# Machine-learning estimates (not first-principles results)

hexagonal titanium germanide Ti5Ge3 in P63/mcm by ML-r²SCAN => intrinsic resistivity at 300 K 55 uOhm cm
Na2Cr2US6 in C2/m, S migration by the vacancy mechanism, charge: -2, path: the easiest by ML-HSE06 on a learned potential's paths => migration energy 0.99 eV
Sc2Zr2Ta7C9 in P-1 by ML-r²SCAN => shear modulus of elasticity 164 GPa
monoclinic Cr3 O8 P2 in P21/c by ML-r2SCAN+U (remark: without LO-TO splitting) => highest Γ-point phonon frequency 1164 cm-1